Predictions of a model fitted to DFT for real and hypothetical materials.

Within ML-r2SCAN+rVV10, KBaPO4 (space group Pnma, orthorhombic) is found to have a κL (avg., isotopically pure, 300 K, r2SCAN-BTE) of 1.3 W m-1 K-1. Within ML-r2SCAN with HSE06 band edges, antisite gallium on the aluminum sublattice in Al3GaO6 (space group R-3, rhombohedral) (at the chemical potential limit most favorable to the defect) (remark: further charges may be stable) is found to have an E_form (EF at midgap) of 0.2 eV.